Estimates for ideal, clean interfaces

1. trigonal Er₂O₂Se(0001)/cubic BaS(100): estimated r2SCAN+rVV10 W_sep 0.52 J/m²
2. L10 NbIr(100)/rhombohedral RbTmS₂(101̄1): estimated r2SCAN+rVV10 (remark: this method failed a lab check: work of separation) W_sep 1.52 J/m²
3. trigonal HfTe₂(0001)/trigonal CaMg₂N₂(0001): estimated r2SCAN+rVV10 (remark: this method failed a lab check: work of separation) W_sep 0.57 J/m²
4. Pd(001) deposited on Ti-terminated CaTiO₃(010) (orthorhombic perovskite type): estimated r2SCAN+rVV10 (remark: this method failed a lab check: a work of adhesion's change between two substrates) W_sep 1.45 J/m²
5. hexagonal Mo₂GaC(101̄0)/rock-salt LiF(100): estimated r2SCAN+rVV10 (remark: this method failed a lab check: work of separation) W_sep 0.31 J/m²
6. cubic GaAs(111)B/tetragonal TlInSe₂(100): estimated r2SCAN+rVV10 W_sep 0.44 J/m²
7. cubic Co₂MnSi(111)/α-AlAsO₄(0001): estimated r2SCAN+rVV10 (remark: this method failed a lab check: work of separation) W_sep 2.04 J/m²
8. Ag(111) deposited on AlN(112̄0) (wurtzite type): estimated r2SCAN+rVV10 (remark: this method failed its lab check) W_sep 1.15 J/m²